Surrogate-model predictions

1. Fm-3m Cu(110) on I4/mcm CoSn2(110): surrogate r2SCAN+rVV10 work of separation 2.3 J/m²
2. rock-salt PaN (100) deposited on cubic Ca (111): surrogate r2SCAN+rVV10 work of separation 1.2 J/m²
3. tetragonal Ni₃P (100) deposited on WC-type ZrTe (101̄0): surrogate r2SCAN+rVV10 work of separation 1.4 J/m²
4. tetragonal MnGa (001) deposited on fluorite-type NiSi₂ (111): surrogate r2SCAN+rVV10 work of separation 3.2 J/m²
5. C2/m SrBi2O4(100) on P63/mmc AgAlO2(10-10): surrogate r2SCAN+rVV10 work of separation 0.4 J/m²
6. CsCl-type HoHg (100) deposited on tetragonal Ta₂B (001): surrogate r2SCAN+rVV10 work of separation 3.5 J/m²
7. cubic YIr₂ (111) deposited on rhombohedral Pt₂Te₃ (0001): surrogate r2SCAN+rVV10 work of separation 2 J/m²
8. R-3m Bi(01-15) on Fm-3m CaF2(111): surrogate r2SCAN+rVV10 (remark: this method failed a lab check: work of separation) work of separation 0.2 J/m²